Estimated by a model fitted to DFT

Q: What does ML-predicted r2SCAN+rVV10 give for an orthorhombic SrNbO3 (100)/AlB2-type ThNi2 (10-10) junction?
A: The work of separation is 2.62 J/m².

Q: What does ML-predicted r2SCAN+rVV10 give for a monoclinic CuAl (11-2)/cubic ZrO2 (110) junction (remark: this method failed a lab check: work of separation)?
A: The work of separation is 1.51 J/m².

Task: estimate the ML-predicted r2SCAN+rVV10 result for Cd(0001) on NaF(001) (rock salt structure) (remark: this method failed a lab check: a work of adhesion's change between two substrates).
Answer: work of separation 0.28 J/m²

Task: estimate the ML-predicted r2SCAN+rVV10 result for Im-3m Li(110) on Pnma CoB(001).
Answer: work of separation 2.64 J/m²